Surrogate-model predictions

| Formula | Symmetry | System | Theory | Remark | Result |
|---|---|---|---|---|---|
| 4H-SiC | - | substitutional F on the C site paired with F substituting for C at nearest-neighbour distance | estimated HSE06 | shallow levels aren't counted | transition level below conduction band (0/-1) 0.03 eV |
| α-Al2O3 | - | Fe_i defect and N on the O sublattice on neighbouring sites | surrogate HSE06 | shallow levels aren't counted | transition level below conduction band (0/-1) 2.33 eV |
| monoclinic ZrO2 | P21/c | first-neighbour pair formed by a single W atom replacing Zr and Ga on the Zr sublattice | surrogate HSE06 | shallow levels aren't counted | 0/-1 thermodynamic level below the CBM 1.44 eV |
| zinc-blende AlAs | - | interstitial Cu atom directly beside substitutional Te on the As site | ML-predicted HSE06 | shallow levels aren't counted | energy of the +2/0 transition below the conduction band bottom 0.64 eV |
| orthorhombic Si2N2O | - | complex of Mo substituting for Si and a C interstitial | ML-predicted HSE06 | shallow levels aren't counted | energy of the +3/+2 transition below the conduction band bottom 6.52 eV |
| diamond | - | Ni at an interstitial site directly beside B occupying one C site | surrogate HSE06 | shallow levels aren't counted | ε(0/-1) measured down from the conduction band edge 1.71 eV |
| HfZrO4 | Pc | B at a Zr site next to an extra, interstitial Hf atom, an ordered alloy | ML-predicted HSE06 | shallow levels aren't counted | E_C − ε(-1/-2) 0.3 eV |
| ZrSiO4 | I41/amd | nearest-neighbor pair of a lithium interstitial and yttrium at a zirconium site | estimated HSE06 | shallow levels aren't counted | +1/0 level below the conduction band minimum 6.43 eV |
| tungstenite (WS2) | P63/mmc | N_S substitutional defect with the Ni interstitial as its nearest neighbour | surrogate HSE06 | shallow levels aren't counted | transition level below conduction band (0/-1) 0.34 eV |
| bixbyite In2O3 | - | nearest-neighbour configuration of the Be_i defect and a vacancy on the O sublattice | ML-estimated HSE06 | shallow levels aren't counted | +4/+2 level below the conduction band minimum 0.72 eV |
| alpha-quartz SiO2 | P3221 | nearest-neighbour pair of Sn substituting for Si and a vacancy on the Si sublattice | surrogate HSE06 | shallow levels aren't counted | -1/-2 thermodynamic level below the CBM 2.83 eV |
| diamond cubic Si | Fd-3m | one Cr atom in an interstitial position immediately neighbouring an interstitial F atom | surrogate HSE06 | shallow levels aren't counted | E_C − ε(+2/0) 0.9 eV |